Values estimated by a neural network for materials that may not exist.

[ML-r²SCAN] hexagonal Nb4ScN6 in No. 188: cohesive energy (E_coh) = 6.71 eV per atom
[ML-r2SCAN+rVV10] C6H2ClLi2N9 in P1: cohesive energy (E_coh) = 5.03 eV per atom
[ML-r²SCAN] MoHf2Ge2 in P4/mbm: cohesive energy (E_coh) = 5.84 eV per atom
[ML-r2SCAN+rVV10] monoclinic GePbSe2 in No. 11: cohesive energy (E_coh) = 3.55 eV per atom
[ML-r²SCAN] orthorhombic Y2GaSi2 in No. 21: cohesive energy (E_coh) = 4.83 eV per atom
[ML-r2SCAN+rVV10] monoclinic Li2KUSe4 in No. 10: cohesive energy (E_coh) = 4.03 eV per atom
[ML-r²SCAN] trigonal Sc2AgGa3 in No. 156: cohesive energy (E_coh) = 3.79 eV per atom
[ML-r²SCAN] tetragonal La2Zn23Ni28IrW7 in No. 123: cohesive energy (E_coh) = 4.02 eV per atom
[ML-r2SCAN+rVV10] triclinic SbSeBi5 in No. 1: cohesive energy (E_coh) = 2.66 eV per atom
[ML-r²SCAN] rhombohedral Sr2Rh4InTe3 in No. 160: cohesive energy (E_coh) = 4.19 eV per atom
[ML-r²SCAN] orthorhombic PbSb in No. 63: cohesive energy (E_coh) = 2.66 eV per atom
[ML-r²SCAN] monoclinic PrGa2Cu2 in No. 12: cohesive energy (E_coh) = 3.93 eV per atom
[ML-r²SCAN] monoclinic GaFe12As4Pd4 in No. 12: cohesive energy (E_coh) = 4.22 eV per atom
[ML-r²SCAN] orthorhombic CaAgBi14 in No. 74: cohesive energy (E_coh) = 2.34 eV per atom
[ML-r²SCAN] tetragonal BaMgZn in No. 139: cohesive energy (E_coh) = 1.87 eV per atom
[ML-r2SCAN+rVV10] triclinic Sn8H12CdCl2Ir6O6 in No. 2: cohesive energy (E_coh) = 4.11 eV per atom
[ML-r²SCAN] monoclinic ordered LiTlSe0.5S1.5 in No. 5: cohesive energy (E_coh) = 3.07 eV per atom
[ML-r²SCAN] tetragonal AcCdGa3 in No. 119: cohesive energy (E_coh) = 3.19 eV per atom
[ML-r2SCAN+rVV10] rhombohedral TlNaIn2I6 in No. 146: cohesive energy (E_coh) = 2.50 eV per atom
[ML-r²SCAN] cubic Nb2Ga2BC in No. 221: cohesive energy (E_coh) = 5.70 eV per atom
[ML-r²SCAN] tetragonal Ca3Ti7C7O3 in No. 123: cohesive energy (E_coh) = 6.53 eV per atom
[ML-r²SCAN] orthorhombic V12NiSi3 in No. 47: cohesive energy (E_coh) = 5.09 eV per atom
[ML-r²SCAN] rhombohedral Bi6ZnO12 in No. 148: cohesive energy (E_coh) = 3.66 eV per atom
[ML-r²SCAN] Sc3Zr2Al3 in Immm: cohesive energy (E_coh) = 4.64 eV per atom